compound; space group; method; lattice contribution to the permittivity ε_latt
As1 K1 O3 Pd1; C2/m; ML-DFT (r2SCAN); 3.23
Ca1 Eu3 O24 Ta8; I-4; ML-r2SCAN and r2SCAN+rVV10; 24.7
Co3 H2 K2 Nb2 O10; C2/m; ML-r2SCAN+U and HSE06; 5.4
MgTa3TiVO12; Cmc21; ML-r2SCAN+U and HSE06; 33.8
Ba2 Li3 N4 Ta1; C2/c; ML-DFT (r2SCAN); 13.4
Al3 Sb1 Te6; P-31c; ML-r2SCAN and r2SCAN+rVV10; 7.1
Gd4 Se12 Zr3; P1; ML-r2SCAN and HSE06; 17.4
Ba1 Ni2 O8 V2; R-3; ML-PBEsol+U; 6.9